formula & theory & remark & gate threshold voltage shift [V] \\
\hline
amorphous SiO2/HfO2 with an oxide layer of 75% Ba and 25% Po & ML-r²SCAN & a learned potential made the glass; this method failed a lab check; the HfO2 is largely crystalline & -1.342 \\
a-SiO$_{2}$/a-HfO$_{2}$ heterostructure with a ternary oxide interlayer of 75 cation% Ba and 25 cation% Bi & ML-r²SCAN & a learned potential made the glass; this method failed a lab check; the HfO2 is largely crystalline & -1.297 \\
amorphous SiO2/HfO2 with an oxide layer of 75% Nb and 25% Nd & ML-r²SCAN & a learned potential made the glass; this method failed a lab check; the HfO2 is largely crystalline & -0.239 \\
TlO_x-inserted amorphous SiO$_{2}$/HfO$_{2}$ at a cation dose of 3.6×10¹⁴ cm⁻² & ML-r²SCAN & a learned potential made the glass; this method failed a lab check; the HfO2 is largely crystalline & -1.157 \\
a-SiO$_{2}$/a-HfO$_{2}$ heterostructure with a ternary oxide interlayer of 50 cation% Mg and 50 cation% Tm & ML-r²SCAN & a learned potential made the glass; this method failed a lab check; the HfO2 is largely crystalline & -0.286 \\
a-SiO$_{2}$/a-HfO$_{2}$ heterostructure with a ternary oxide interlayer of 75 cation% Tl and 25 cation% Y & ML-r²SCAN & a learned potential made the glass; this method failed a lab check; the HfO2 is largely crystalline & -1.024 \\
amorphous SiO2/HfO2 with an oxide layer of 50% Ba and 50% Ra & ML-r²SCAN & a learned potential made the glass; this method failed a lab check; the HfO2 is largely crystalline & -1.271 \\
a-SiO$_{2}$/a-HfO$_{2}$ heterostructure with a ternary oxide interlayer of 75 cation% Ba and 25 cation% Sc & ML-r²SCAN & a learned potential made the glass; this method failed a lab check; the HfO2 is largely crystalline & -1.135 \\
amorphous SiO2/HfO2 with an oxide layer of 50% Be and 50% La, at 10.9×10¹⁴ cations/cm² & ML-r²SCAN & a learned potential made the glass; this method failed a lab check; the HfO2 is largely crystalline & -0.354 \\
amorphous SiO2/HfO2 with an oxide layer of Ce & ML-r²SCAN & a learned potential made the glass; this method failed a lab check; the HfO2 is largely crystalline & -0.486 \\
a-SiO$_{2}$/a-HfO$_{2}$ heterostructure with a ternary oxide interlayer of 75 cation% Ba and 25 cation% Ta & ML-r²SCAN & a learned potential made the glass; this method failed a lab check; the HfO2 is largely crystalline & -1.123 \\
amorphous SiO2/HfO2 with an oxide layer of 75% Ti and 25% Gd & ML-r²SCAN & a learned potential made the glass; this method failed a lab check; the HfO2 is largely crystalline & -0.142 \\